Machine-learning estimates, not calculations

I4/m Ga2Te5(100) on R-3m KErS2(0001); ML-estimated r2SCAN+rVV10; W_sep 0.3 J/m²
Cu3Ge(001) (Pmmn)/GaN(10-10) (P6_3mc) interface; ML-estimated r2SCAN+rVV10 (remark: this method failed a lab check: work of separation); W_sep 1.6 J/m²
Pm-3m LaMg(110) on Pm-3m CoAl(100); ML-estimated r2SCAN+rVV10; W_sep 3.9 J/m²
P4/mmm Ca3BN3(110) on Cmc21 Si2N2O(100); ML-estimated r2SCAN+rVV10; W_sep 1.8 J/m²
Ru(0001) (P6_3/mmc)/PdHg(111) (P4/mmm) interface; ML-estimated r2SCAN+rVV10; W_sep 3.1 J/m²
LaRh(111) (Cmcm)/Rh(100) (Fm-3m) interface; ML-estimated r2SCAN+rVV10; W_sep 3.7 J/m²
Mo3Si(111) (Pm-3n)/K2S(111) (Fm-3m) interface; ML-estimated r2SCAN+rVV10 (remark: this method failed a lab check: work of separation); W_sep 1 J/m²
La2O3(0001) (P-3m1)/PbTiO3(100) (P4mm) interface; ML-estimated r2SCAN+rVV10; W_sep 1.6 J/m²
ZnSe(110) (F-43m)/Ba3As14(010) (P2_1/c) interface; ML-estimated r2SCAN+rVV10; W_sep 0.5 J/m²
ZrMo2O8(001) (C2/c)/LaFeO3(100) (Pnma) interface; ML-estimated r2SCAN+rVV10; W_sep 1.3 J/m²
P-3m1 CaMg2Sb2(0001) on Pnnm Bi2O2S(021); ML-estimated r2SCAN+rVV10; W_sep 0.9 J/m²
Au(100) (Fm-3m)/Co2FeAl(111) (Fm-3m) interface; ML-estimated r2SCAN+rVV10; W_sep 3.3 J/m²